# Machine-learning estimates for materials that may not exist (not simulated directly)

an ML model of a dielectric-dependent hybrid + SOC run on SrZr0.5Ti0.5O3/Sr0.5Ca0.5Zr0.75Ti0.25O3 heterojunction, pseudomorphic on PbHfO3(001) (remark: this method failed a lab check) finished: VBO (SrZr0.5Ti0.5O3 relative to Sr0.5Ca0.5Zr0.75Ti0.25O3) = 0.19 eV
an ML model of a dielectric-dependent hybrid + SOC run on K0.5Ag0.5SbO3/sodium tantalate heterojunction, pseudomorphic on NaNbO3(001) (remark: this method failed a lab check) finished: VBO (K0.5Ag0.5SbO3 relative to NaTaO3) = 0.88 eV
an ML model of a dielectric-dependent hybrid + SOC run on Ca0.5Pb0.5ZrO3/BaSn0.25Ge0.75O3 heterojunction, pseudomorphic on SrSnO3(001) (remark: this method failed a lab check) finished: VBO (Ca0.5Pb0.5ZrO3 relative to BaSn0.25Ge0.75O3) = 0.99 eV
an ML model of a dielectric-dependent hybrid + SOC run on NaNb0.75Sb0.25O3/barium titanate heterojunction, pseudomorphic on Sr0.5Pb0.5TiO3(001) (remark: this method failed a lab check) finished: VBO (NaNb0.75Sb0.25O3 relative to BaTiO3) = -0.58 eV
an ML model of a dielectric-dependent hybrid + SOC run on LaSc0.75In0.25O3/sodium tantalate heterojunction, pseudomorphic on LaGaO3(001) (remark: this method failed a lab check) finished: VBO (LaSc0.75In0.25O3 relative to NaTaO3) = 0.38 eV
an ML model of a dielectric-dependent hybrid + SOC run on BaTiO3/SrZr0.75Ti0.25O3 on GdScO3(001) (remark: this method failed a lab check) finished: VBO (BaTiO3 relative to SrZr0.75Ti0.25O3) = 0.69 eV
an ML model of a dielectric-dependent hybrid + SOC run on BaHf0.75Sn0.25O3/Sr0.5Pb0.5Sn0.75Ge0.25O3 heterojunction, pseudomorphic on SrTiO3(001) (remark: this method failed a lab check) finished: VBO (BaHf0.75Sn0.25O3 relative to Sr0.5Pb0.5Sn0.75Ge0.25O3) = -0.91 eV
an ML model of a dielectric-dependent hybrid + SOC run on Ca0.5Pb0.5HfO3/Y0.5Bi0.5Sc0.75Lu0.25O3 on Ca0.5Pb0.5HfO3(001) (remark: this method failed a lab check) finished: VBO (Ca0.5Pb0.5HfO3 relative to Y0.5Bi0.5Sc0.75Lu0.25O3) = 0.07 eV